# Surrogate-model predictions for real and hypothetical materials

Sb vacancy in SbP3Se6 in P21/m (in the growth that favours it most) was studied in ML-r2SCAN+rVV10 with HSE06 band edges (remark: further charges may be stable), where its E_form (E_F at midgap) equals 0.0 eV.
Within ML-r2SCAN with HSE06 band edges, the point defect K_Ba in monoclinic Ba1 Ge3 O10 Sc2 in No. 11 (at the chemical potential limit most favorable to the defect) (remark: further charges may be stable) is found to have an E_form (E_F at midgap) of 0.2 eV.
The point defect Mo_Mg in tetragonal Mg2 Mo1 O4 in No. 91 (at the chemical potential limit most favorable to the defect) was studied in ML-r2SCAN with HSE06 band edges (remark: further charges may be stable), where its E_form (E_F at midgap) equals 0.5 eV.
The point defect Pm_Y in rhombohedral K1 S2 Y1 in No. 166 (at the chemical potential limit most favorable to the defect) was studied in ML-r2SCAN+rVV10 with HSE06 band edges (remark: further charges may be stable), where its E_form (E_F at midgap) equals 0.0 eV.
Within ML-r2SCAN+rVV10 with HSE06 band edges, the point defect Ga_Zn in chalcopyrite-type zinc tin antimonide (at the chemical potential limit most favorable to the defect) (remark: further charges may be stable) is found to have an E_form (E_F at midgap) of 0.4 eV.
N on O's site in CaMgO2 in P4/n (in the growth that favours it most) was studied in ML-r2SCAN+rVV10 with HSE06 band edges (remark: further charges may be stable), where its E_form (E_F at midgap) equals 1.8 eV.
The point defect V_Cd in tetragonal Cd1 Cs1 Li1 Te2 in No. 119 (at the chemical potential limit most favorable to the defect) was studied in ML-r2SCAN with HSE06 band edges (remark: further charges may be stable), where its E_form (E_F at midgap) equals 0.7 eV.
The point defect Al_Mg in monoclinic Mg6 S5 Se1 in No. 12 (at the chemical potential limit most favorable to the defect) was studied in ML-r2SCAN with HSE06 band edges (remark: further charges may be stable), where its E_form (E_F at midgap) equals 0.0 eV.
Within ML-r2SCAN+rVV10 with HSE06 band edges, the point defect Li_Mg in cubic Cd3 Mg1 Se4 in No. 215 (at the chemical potential limit most favorable to the defect) (remark: further charges may be stable) is found to have an E_form (E_F at midgap) of 0.3 eV.
Within ML-r2SCAN+rVV10 with HSE06 band edges, the point defect Sb_Al in cubic Al3 In1 Sb4 in No. 215 (at the chemical potential limit most favorable to the defect) (remark: further charges may be stable) is found to have an E_form (E_F at midgap) of 1.5 eV.
Within an ML model of the study of a defect (r2SCAN, against HSE06's band edges), the point defect Liᵢ in trigonal Ba2 Ca1 O3 in No. 164 (remark: further charges may be stable) is found to have a defect formation energy at mid-gap under the most favorable growth conditions of -0.6 eV.
The point defect O_As in monoclinic As2 Hf2 Ir1 Rh1 in No. 6 (at the chemical potential limit most favorable to the defect) was studied in ML-r2SCAN with HSE06 band edges (remark: further charges may be stable), where its E_form (E_F at midgap) equals 5.4 eV.
The point defect V_O in double perovskite strontium yttrium tantalate (at the chemical potential limit most favorable to the defect) was studied in ML-r2SCAN with HSE06 band edges (remark: further charges may be stable), where its E_form (E_F at midgap) equals -0.8 eV.
Within ML-r2SCAN with HSE06 band edges, the point defect V_Hf in monoclinic Hf2 O5 Sr1 in No. 12 (at the chemical potential limit most favorable to the defect) (remark: further charges may be stable) is found to have an E_form (E_F at midgap) of 1.6 eV.
The point defect V_Ba in orthorhombic barium tetrafluoroborate in No. 34 (at the chemical potential limit most favorable to the defect) was studied in ML-r2SCAN+rVV10 with HSE06 band edges (remark: further charges may be stable), where its E_form (E_F at midgap) equals -0.8 eV.
Within ML-r2SCAN with HSE06 band edges, interstitial H in TbPtSb in F-43m (in the growth that favours it most) (remark: further charges may be stable) is found to have an E_form (E_F at midgap) of 1.6 eV.
The point defect Sn_O in monoclinic trilithium tantalate in No. 15 (at the chemical potential limit most favorable to the defect) was studied in ML-r2SCAN with HSE06 band edges (remark: further charges may be stable), where its E_form (E_F at midgap) equals 2.9 eV.
Within ML-r2SCAN with HSE06 band edges, Sb vacancy in Sb3AsTe6 in P21/m (in the growth that favours it most) (remark: further charges may be stable) is found to have an E_form (E_F at midgap) of 0.1 eV.
Within an ML model of the study of a defect (r2SCAN, against HSE06's band edges), the point defect Ptᵢ in triclinic Al2 O5 Si1 in No. 2 (remark: further charges may be stable) is found to have a defect formation energy at mid-gap under the most favorable growth conditions of 7.5 eV.
The point defect Pm_Hg in monoclinic As1 Ge2 Hg2 P3 in No. 5 (at the chemical potential limit most favorable to the defect) was studied in ML-r2SCAN with HSE06 band edges (remark: further charges may be stable), where its E_form (E_F at midgap) equals 1.8 eV.
Within an ML model of the study of a defect (r2SCAN, against HSE06's band edges, with one trapped carrier's self-interaction removed), the point defect Li_Mg in monoclinic Mg3 O4 Zn1 in No. 12 (remark: further charges may be stable) is found to have a defect formation energy at mid-gap under the most favorable growth conditions of -0.6 eV.
Cl on O's site in LuTaO4 in I41/a (in the growth that favours it most) was studied in ML-r2SCAN with HSE06 band edges (remark: further charges may be stable), where its E_form (E_F at midgap) equals 1.4 eV.
The point defect Ca_Au in monoclinic Au1 P1 Sr2 in No. 11 was studied in an ML model of the study of a defect (r2SCAN+rVV10, against HSE06's band edges) (remark: further charges may be stable), where its defect formation energy at mid-gap under the most favorable growth conditions equals 1.9 eV.
Bi on Nb's site in Nb2O5 in C2/m (in the growth that favours it most) was studied in ML-r2SCAN with HSE06 band edges (remark: further charges may be stable), where its E_form (E_F at midgap) equals 2.0 eV.
Within ML-r2SCAN+rVV10 with HSE06 band edges, the point defect In_Bi in cubic Au3 Bi4 Sm3 in No. 220 (at the chemical potential limit most favorable to the defect) (remark: further charges may be stable) is found to have an E_form (E_F at midgap) of 0.7 eV.
The point defect Hᵢ in tetragonal Hg1 Mg1 Te4 Zn2 in No. 121 was studied in an ML model of the study of a defect (r2SCAN+rVV10, against HSE06's band edges) (remark: further charges may be stable), where its defect formation energy at mid-gap under the most favorable growth conditions equals 1.9 eV.
Within ML-r2SCAN with HSE06 band edges, the point defect Cu_Li in monoclinic Li1 O2 Pr1 in No. 14 (at the chemical potential limit most favorable to the defect) (remark: further charges may be stable) is found to have an E_form (E_F at midgap) of 0.7 eV.
Interstitial H in Lu2SiO5 in C2/c (in the growth that favours it most) was studied in ML-r2SCAN with HSE06 band edges (remark: further charges may be stable), where its E_form (E_F at midgap) equals 1.0 eV.
Within an ML model of the study of a defect (r2SCAN+rVV10, against HSE06's band edges, with one trapped carrier's self-interaction removed), the point defect Cuᵢ in orthorhombic I9 In4 K3 Na2 in No. 71 (remark: further charges may be stable) is found to have a defect formation energy at mid-gap under the most favorable growth conditions of 1.4 eV.
The point defect V_Sb in tetragonal K2 Nb3 O11 Sb1 in No. 99 (at the chemical potential limit most favorable to the defect) was studied in ML-r2SCAN with HSE06 band edges (remark: further charges may be stable), where its E_form (E_F at midgap) equals 5.5 eV.
Within ML-r2SCAN with HSE06 band edges, the point defect As_Se in monoclinic Ca5 S4 Se1 in No. 12 (at the chemical potential limit most favorable to the defect) (remark: further charges may be stable) is found to have an E_form (E_F at midgap) of 0.5 eV.
The point defect Ca_Zr in tetragonal Hf3 O8 Zr1 in No. 121 (at the chemical potential limit most favorable to the defect) was studied in ML-r2SCAN with HSE06 band edges (remark: further charges may be stable), where its E_form (E_F at midgap) equals -0.4 eV.